| compound | method | remark | n-SBH [eV] |
|---|---|---|---|
| Nb3Os/β-Ga2O3(100) contact | ML-r2SCAN with HSE06 band edges | this method failed a lab check | 0.2 |